Predictions of a model fitted to DFT for known or invented materials:

Calculations on the Ba₀.₅Ca₀.₅Hf₀.₂₅Sn₀.₇₅O₃/strontium hafnate interface on BaSn₀.₅Ti₀.₅O₃(001) with an ML model of a dielectric-dependent hybrid + SOC (remark: this method failed a lab check) yield a hole barrier from the first layer into the second of -0.20 eV. Calculations on amorphous B0.9Lu0.1S1.29N0.14 on 4H-SiC with ML-r2SCAN with hybrid band edges (remark: a learned potential made the glass; this method failed a lab check) yield an electron barrier of 1.61 eV.